Estimates, from a fitted model

For each compound: ML-estimated melting temperature T_m [K]; ML-estimated formation enthalpy [eV/atom]; ML-estimated thermal conductivity [W/(m K)]; ML-estimated shear modulus G [GPa]
K<sub>3</sub>LaBr<sub>6</sub>: 895 -2.1 0.71 6.7
BrO [Fdd2]: 263 -0.06 1.91 5.8
La26Si9Ru8: 1225 -0.59 0.91 22
Ba<sub>5</sub>Pt<sub>3</sub>: 1193 -0.70 4.51 10
LaFe<sub>2</sub>: 1260 0.00 8.1 25
Si<sub>3</sub>Ni<sub>2</sub> [P-3m1, No. 164]: 1396 -0.34 51 65
PPt<sub>5</sub>: 1478 -0.20 16.0 49
Cs<sub>4</sub>Li<sub>6</sub>S<sub>5</sub>: 1143 -1.4 1.50 16
MoTe4: 1079 -0.14 4.22 20
Cs2SrPdF6: 1231 -2.9 1.17 20
K<sub>2</sub>CaI<sub>4</sub>: 837 -1.8 0.88 6.8
LaMg<sub>2</sub>H<sub>7</sub>: 1073 -0.41 3.61 43
Yb<sub>10</sub>Nb<sub>21</sub>Pt<sub>3</sub>Pb<sub>6</sub>: 1627 -0.29 7.2 43
scandium dioxide: 2196 -3.3 11.3 90
Si0.89Sb0.11O2: 1441 -2.9 4.19 42
MgGe3: 736 -0.05 16.7 35